These calculated values have been blurred a little, so none is exact

Sc substituting for Hf directly beside substitutional F on the O site in monoclinic HfO2 was studied in approximate HSE06 (remark: at or just beyond a band edge in HSE06), where its ε(-1/-2) above the valence band maximum equals 5.71 eV.